Estimated by a model fitted to DFT

Na(110) on top of CaMoO₄(001) (scheelite type) by surrogate r2SCAN+rVV10 (remark: this method failed a lab check: a work of adhesion's change between two substrates) => work of separation 0.6 J/m²
ZrB₂(101̄1) on top of HgCdTe₂(001) [zincblende (100)] by surrogate r2SCAN+rVV10 (remark: this method failed a lab check: work of separation) => work of separation 1.38 J/m²
WSi₂(101) on top of Dy₂O₂Te(101) by surrogate r2SCAN+rVV10 (remark: this method failed a lab check: work of separation) => work of separation 1.24 J/m²
Ni₃Sn₄(001) on top of Bi₂GeTe₄(0001) by surrogate r2SCAN+rVV10 (remark: this method failed a lab check: work of separation) => work of separation 0.75 J/m²
Pm-3m ZrRh3(100) on P42/mnm MgF2(110) by surrogate r2SCAN+rVV10 (remark: this method failed a lab check: work of separation) => work of separation 0.9 J/m²
Hf₅Te₄(110) on top of Sc₃InN(110) by surrogate r2SCAN+rVV10 => work of separation 1.32 J/m²
YIr₂(111) on top of LaMg₃(111) by surrogate r2SCAN+rVV10 => work of separation 3.81 J/m²
Y₂BiO₂(001) on top of BaSiF₆(112̄0) by surrogate r2SCAN+rVV10 (remark: this method failed a lab check: work of separation) => work of separation 0.73 J/m²
Pt(100) on top of ZrS(001) by surrogate r2SCAN+rVV10 => work of separation 2.51 J/m²
cubic C(110) on top of ZnSe₂(110) by surrogate r2SCAN+rVV10 => work of separation 1.54 J/m²
CoSi(110) on top of Li₂Te(110) by surrogate r2SCAN+rVV10 (remark: this method failed a lab check: work of separation) => work of separation 0.92 J/m²
Zn(0001) on OsB2(110) (ruthenium diboride structure) by surrogate r2SCAN+rVV10 (remark: this method has passed no lab check, and failed one on pairs that react) => work of separation 1.98 J/m²
Nb₂GaC(0001) on top of Si(100) by surrogate r2SCAN+rVV10 (remark: this method failed a lab check: work of separation) => work of separation 3.92 J/m²
I41/amd YSi2(101) on P-3m1 Sc2C(01-11) by surrogate r2SCAN+rVV10 => work of separation 2.63 J/m²
CoSi(100) on top of BaO₂(110) by surrogate r2SCAN+rVV10 (remark: this method failed a lab check: work of separation) => work of separation 1.59 J/m²
LaPb₃(100) on top of Nb₅B₆(010) by surrogate r2SCAN+rVV10 => work of separation 2.54 J/m²